trigonal W₂MoS₆ (space group P3m1, trigonal) was studied in ML-DFT-HSE06, where its estimated band gap equals 1.4 eV.

The (100) surface of Au8Zn2Sn (space group C2/m) was studied in ML-r2SCAN+rVV10, where its work function equals 4.7 eV.

triclinic C₁₃H₉IN₂O₂ (space group P-1, triclinic) was studied in ML-r2SCAN+rVV10 (remark: without LO-TO splitting), where its top optical phonon equals 3159 cm⁻¹.

Within ML-r2SCAN with hybrid band edges, a-Hf₀.₆Si₀.₄O₁.₇₁N₀.₁₉/GaN (remark: a learned potential made the glass; this method failed a lab check) is found to have an electron barrier of 2.4 eV.

Within ML-DFT-r2SCAN, monoclinic ZnBe₄Te₅ (space group C2, monoclinic) is found to have an electronic permittivity by r2SCAN of 7.1.

Zn0.3125Cd0.6875Se/HgSe on InP(001) was studied in ML-HSE06+SOC (remark: this method failed a lab check), where its electron barrier from the first layer into the second equals -1.0 eV.

Within an ML model of the study of adsorption in HSE06+D4 (starting from r2SCAN's structures), a (10-12)-oriented hexagonal GaPa₃O₉ surface (space group P6₃/m, hexagonal) is found to have an adsorption energy of H2O by HSE06+D4 of -1.1 eV.

Within ML-DFT-r2SCAN, a-ZrO₂ covered by largely disordered LaZr, with 2 interfacial O atoms per nm² (remark: a learned potential made the glass) is found to have a unrelaxed work of separation of 4.4 J/m².